Surrogate-model predictions

## monoclinic HfO2 [P21/c], Ag on Hf's site next to Si on Hf's site
ML-HSE06 results
remark: shallow levels aren't counted
E(-3/-4) - E_VBM: 5.42 eV